{"compound": "rhombohedral sodium lutetium sulfide", "space_group": "R3̄m", "system": "at 300 K", "method": "ML-DFT (r2SCAN)", "k_L (no isotope scattering) [W/mK]": 4.7}
{"compound": "amorphous S-Ge-Sb (28 at.% Ge and 11 at.% Sb, balance S)", "method": "ML-r²SCAN+D3", "remark": "a learned potential made the glass", "predicted E_gap (excl. tail states) [eV]": 2.11}
{"compound": "monoclinic Na₃Y₄AgSe₄S₄", "space_group": "Cm", "method": "ML-r²SCAN and r²SCAN+rVV10", "total (electronic + ionic) dielectric constant": 14.6}
{"compound": "monoclinic Ba₃Sr₃Si₄Sn₂Rh₁₂", "space_group": "Pm", "method": "ML-DFT (r2SCAN)", "heat of formation [eV/atom]": -0.71}
{"compound": "Hf9Ag5Ge2Se12S7", "space_group": "P-1", "method": "ML-r²SCAN+rVV10", "intraband plasma frequency [eV]": 1.89}
{"compound": "tetragonal K₂AgTe₅ (potassium silver telluride)", "space_group": "I4/mcm", "method": "ML-G0W0 with spin-orbit coupling", "predicted E_gap [eV]": 0.58}
{"compound": "rhombohedral CdB₂TeO₆", "space_group": "R3̄", "method": "ML-DFT (r2SCAN)", "predicted E_gap [eV]": 3.18}
{"compound": "amorphous Se-Sb-S (38 at.% Sb and 9 at.% S, balance Se)", "method": "ML-r²SCAN+rVV10", "remark": "a learned potential made the glass", "Young's modulus [GPa]": 18.9}
{"compound": "Ba2TiTe2S2", "space_group": "I4/mmm", "method": "ML-r²SCAN+rVV10", "predicted E_gap [eV]": 0.00}
{"compound": "rock-salt KF(100)/spinel Mg₂GeO₄(110)", "method": "ML-r²SCAN+rVV10", "remark": "this method failed a lab check", "work of separation [J m⁻²]": 0.82}
{"compound": "2L-ScOCl", "method": "ML-r²SCAN+rVV10", "remark": "this method failed a lab check", "work of separation [J m⁻²]": 0.209}
{"compound": "tetragonal MoSi₂(001)/tetragonal MgSiAs₂(110), fit 3", "method": "ML-r²SCAN+rVV10", "remark": "this method failed a lab check", "work of separation [J m⁻²]": 1.57}
{"compound": "tetragonal Fe₅Ir₂P (iron iridium phosphide)", "space_group": "I4/mcm", "system": "neutral vacancy on the Fe sublattice (V_Fe), Fe-rich", "method": "ML-DFT (r2SCAN)", "ΔE_f [eV]": 0.86}
{"compound": "anti-CdI2-structured Ta₂C(011̄1)–Ru(0001) interface", "method": "ML-r²SCAN+rVV10", "remark": "this method failed a lab check", "work of separation [J m⁻²]": 4.83}
{"compound": "hexagonal Y₆Ga₂ReNi₄H₁₁", "space_group": "P6̄2c", "method": "ML-DFT (r2SCAN)", "rigidity modulus [GPa]": 47.4}
{"compound": "H in Al at 900 K", "method": "ML-DFT (r2SCAN)", "grain boundary segregation free energy [eV]": -0.18}
{"compound": "orthorhombic Hg₂ZnTe₂S", "space_group": "Cmc2₁", "method": "ML-r²SCAN+rVV10", "rigidity modulus [GPa]": 17.0}
{"compound": "VZn₃/InAs(110) contact", "method": "ML-DFT (r2SCAN)", "interfacial energy σ [J m⁻²]": 0.89}
{"compound": "In0.0625Al0.8125Ga0.125As/AlAs0.25P0.75 on GaAs(110)", "method": "ML-HSE06 + spin-orbit coupling", "remark": "this method failed a lab check", "band offset VBM(In₀.₀₆₂₅Al₀.₈₁₂₅Ga₀.₁₂₅As) − VBM(AlAs₀.₂₅P₀.₇₅) [eV]": 0.40}
{"compound": "monoclinic La₂CrO₆ (lanthanum chromium oxide)", "space_group": "C2/c", "method": "ML-DFT (r2SCAN)", "electronic dielectric permittivity ε_el (r2SCAN meta-GGA)": 4.51}
{"compound": "amorphous titanium hafnium tantalum oxide (Ti₀.₇₂Hf₀.₂Ta₀.₀₈O₂.₀₄)", "method": "ML-r²SCAN+rVV10", "remark": "a learned potential made the glass", "Young's modulus [GPa]": 126}
{"compound": "orthorhombic CaZn₂As₂ (calcium zinc arsenide)", "space_group": "Pnma", "system": "vacancy on the Zn sublattice (V_Zn)", "method": "ML-hybrid DFT (HSE06)", "remark": "further charges may be stable", "acceptor ionization energy (0/-) [eV]": 0.00}
{"compound": "amorphous Si54Te46", "method": "an ML model of a learned potential", "mass density [g/cm³]": 4.02}
{"compound": "rhombohedral BaF₃ZnTa₃O₁₂", "space_group": "R3̄", "method": "ML-DFT (r2SCAN)", "heat of formation [eV/atom]": -2.64}